Estimated by a model fitted to DFT

## MoP(10-10) on top of TaAs2(10-1)
ML-r2SCAN+rVV10 results
work of separation: 1.22 J/m²

## Fm-3m Cs2TeCl6(111) on Pmn21 Cu2CdGeS4(010)
ML-r2SCAN+rVV10 results
work of separation: 0.24 J/m²

## ThGe(100) on top of NiSb2(101)
ML-r2SCAN+rVV10 results
work of separation: 1.43 J/m²

## LaS(100) on top of YPO4(110)
ML-r2SCAN+rVV10 results
remark: this method failed a lab check: work of separation
work of separation: 0.82 J/m²

## PtAl(111) on top of RbTmS2(0001)
ML-r2SCAN+rVV10 results
remark: this method failed a lab check: work of separation
work of separation: 0.48 J/m²

## film of Cd(0001) on Si2N2O(110) (sinoite type)
ML-r2SCAN+rVV10 results
remark: this method failed its lab check
work of separation: 0.91 J/m²

## K2SO4(100) on top of MgBr2(0001)
ML-r2SCAN+rVV10 results
work of separation: 0.14 J/m²

## LiI(110) on top of AuI(001)
ML-r2SCAN+rVV10 results
work of separation: 0.16 J/m²

## Fm-3m LaSe(100) on Fm-3m ScSe(100)
ML-r2SCAN+rVV10 results
work of separation: 0.59 J/m²

## B13C2(0001) on top of TiAlN2(001) [rock salt (100)]
ML-r2SCAN+rVV10 results
work of separation: 2.68 J/m²

## TiSi2(111) (Fddd) on top of NbP(001)
ML-r2SCAN+rVV10 results
work of separation: 3.68 J/m²

## Ni3N(10-11) on top of Ca(110)
ML-r2SCAN+rVV10 results
work of separation: 2.87 J/m²

## NbP(001) on top of Pb(100)
ML-r2SCAN+rVV10 results
work of separation: 2.32 J/m²

## AgGaS2(101) on top of PtAs2(100)
ML-r2SCAN+rVV10 results
work of separation: 0.91 J/m²

## Fm-3m Co(111) on P6/mmm AlB2(10-12)
ML-r2SCAN+rVV10 results
work of separation: 3.88 J/m²

## Cmce Ga(111) on Pnma SrZnO2(001)
ML-r2SCAN+rVV10 results
remark: this method failed a lab check: work of separation
work of separation: 1.47 J/m²